Machine-learning estimates, not calculations

With ML-r²SCAN+rVV10, we obtain for TbTe(100)/ZnGa$_2$O$_4$(100) (remark: this method failed a lab check: work of separation) a work of separation W$_{sep}$ of 2.24 J/m^2.
Calculations on PdSb$_2$(100)/Nb$_2$B$_3$(010) with ML-r²SCAN+rVV10 yield a work of separation W$_{sep}$ of 2.68 J/m^2.